Predictions of a model fitted to DFT for possibly hypothetical materials (not calculations):

Q: What does ML-r2SCAN give for a neutral Cu vacancy in CuSb (space group Pnma) (Cu-rich)?
A: The formation energy is 0.1 eV.

Task: estimate the ML-r2SCAN result for a neutral vacant S site (Va_S) in V4Ge2Te3S11 (space group P-4m2) (sulfur-rich environment).
Answer: formation energy 1.2 eV

Task: estimate the ML-r2SCAN+rVV10 result for a neutral vacant Bi site (VBi) in barium zinc bismuth arsenide Ba2ZnBiAs (space group Cmc2_1) (bismuth-rich environment).
Answer: formation energy 2.7 eV

Q: What does ML-r2SCAN+rVV10 give for a neutral vacant Ho site (VHo) in scandium holmium sulfide ScHo3S6 (space group P2_1/m) (holmium-rich environment)?
A: The formation energy is 8.6 eV.

Q: What does ML-r2SCAN give for a neutral vacant Rh site (VRh) in Sc-Pt-Rh compound Sc4Pt3Rh (space group R-3m) (rhodium-rich environment)?
A: The formation energy is 1.4 eV.

Task: estimate the ML-r2SCAN result for a neutral Te vacancy in Cu2CdGeTe3S (space group Cm) (Te-rich).
Answer: formation energy 1.7 eV

Task: estimate the ML-r2SCAN result for a neutral vacant Fe site (VFe) in iron boride Fe3B4 (space group Immm) (iron-rich environment).
Answer: formation energy 1.4 eV

Task: estimate the ML-r2SCAN result for a neutral Sc vacancy in Pd2ScAg (space group Fm-3m) (Sc-rich).
Answer: formation energy 3.1 eV

Q: What does ML-r2SCAN give for a neutral vacant O site (VO) in magnesium cobalt niobium oxide Mg2CoNbO6 (space group Fm-3m) (oxygen-rich environment)?
A: The formation energy is 4.1 eV.

Q: What does ML-r2SCAN give for a neutral Ca vacancy in SrCaAgSb (space group F-43m) (Ca-rich)?
A: The formation energy is 1.3 eV.

Task: estimate the ML-r2SCAN result for a neutral vacant Al site (VAl) in yttrium aluminum lead sulfide Y2Al2PbS7 (space group Pnma) (aluminum-rich environment).
Answer: formation energy 5.4 eV

Task: estimate the ML-r2SCAN result for a neutral vacant O site (VO) in BaTeO4 (space group Pbcn) (oxygen-rich environment).
Answer: formation energy 2.0 eV